## Sr2SeS (space group R-3m)
ML-r²SCAN+rVV10 results
gap slope with pressure: -45 meV/GPa